Approximate values from a learned model for known or invented materials

compound  symmetry  method  remark  minimum lattice thermal conductivity [W/m·K]
IrGa9Zn2  P21/c  ML-r2SCAN  probably metallic, and in good metals electrons carry most of the heat  0.678
La5GaSnBi  I4/mcm  ML-r2SCAN  probably metallic, and in good metals electrons carry most of the heat  0.379